Estimates, from a fitted model

For each compound: ML-estimated band gap energy [electronvolts]; ML-estimated formation enthalpy [eV/atom]; ML-estimated high-frequency dielectric constant; ML-estimated Young modulus [GPa]
Hg3K8S17Si2Ti3 | 2.03 -1.23 4.8 34.3
Ge0.1Si0.9C | 2.86 -0.33 6.6 430
Mn2SiTe4 | 1.16 -0.39 10 39.9
RuSi2 | 0.83 -0.50 20 274
Al6Se10Sn | 2.86 -0.99 5.7 44.6
Fe0.97Cr0.03Te0.92 | 0.52 -0.13 13 50
As2O17SrTa2Tl4 | 2.92 -1.83 4.0 86
KCrH4V4O10 | 1.56 -2.11 4.1 139